These calculated values have been blurred a little, so none is exact.

The predicted upper bound on the migration barrier (in all three dimensions) for Taᵢ diffusion in monoclinic zirconium oxide ZrO₂ (P2₁/c, No. 14, monoclinic, q=+5) (remark: The lowest form's or the saddle's largest moves, in the smaller cell and then in HSE06, add up to over 0.8 Å, so HSE06's value is less sure), using approximate DFT-r2SCAN, is 2.4 eV.
With exchange and correlation described by approximate DFT-r2SCAN, the segregation energy (from the interior of Si) for interstitial H at the Si₀.₇₅Ge₀.₂₅/Si(110) interface (0.6 × 10¹⁴ atoms per square centimeter) (remark: the alloy is an ordered stand-in) is about 0.0 eV.
The migration barrier (in all three dimensions) that approximate DFT-HSE06 assigns to Feᵢ diffusion in cubic SiC (F-43m, No. 216, 3C, q=0, unpaired electrons: 2) is about 2.6 eV.
Q: What is the approximate DFT-r2SCAN migration barrier (along [0 1 0]) for Sᵢ diffusion in monoclinic gallium oxide Ga₂O₃ (C2/m, No. 12, β-phase, q=0)? A: 0.6 eV.
The approximate DFT-r2SCAN prediction for the segregation energy (from the interior of In0.25Ga0.75N) of O in place of N at the interface of In0.25Ga0.75N on GaN(0001) (0.95×10¹⁴ per cm²) is about 0.0 eV.
Our approximate DFT-r2SCAN estimate of the segregation energy (from the interior of Ge) for an interfacial Be_Ge or Be_Si defect in the Ge/Si(001) heterostructure (1.69 × 10¹⁴ atoms per square centimeter) is about 0.23 eV.
Based on approximate HSE06 + SOC, the electron barrier from the first layer into the second for In0.625Al0.375P/InP on InP(110) is estimated at about -0.34 eV.
The approximate DFT-HSE06 value of the transition level below conduction band (-1/-2) for a defect pair of yttrium replacing titanium and yttrium replacing titanium in anatase TiO₂ is about 2.59 eV.
The value we adopt for the approximate DFT-HSE06 binding energy (positive if they attract) (between neutral defects) of a defect pair of sulfur replacing phosphorus and carbon replacing phosphorus in ZB InP is about 1.32 eV.
System: Sn in place of Ge or Si at the interface of Ge on Si0.25Ge0.75(001) (1.59×10¹⁴ per cm²) (remark: the alloy is an ordered stand-in); functional: approximate DFT-r2SCAN; segregation energy (from the interior of Si0.25Ge0.75): -0.01 eV.
In approximate DFT-HSE06, the binding energy (positive if they attract) (between neutral defects) associated with a defect pair of phosphorus replacing silicon and beryllium replacing silicon in 4H-SiC (P6₃mc, No. 186) is 3.06 eV.
When C migration by the interstitial mechanism in HfO2 (Pca21, polar orthorhombic, charge +4) is treated with approximate DFT-r2SCAN, the upper bound on the migration barrier (within the (0 1 0) plane) is about 2.15 eV.
Evaluating the hole barrier from the lower sheet into the upper for an InOCl/CdPSe₃ van der Waals heterostructure (remark: this method failed a lab check: barrier for holes) with approximate r2SCAN+rVV10 with HSE06 band edges gives about 2.74 eV.
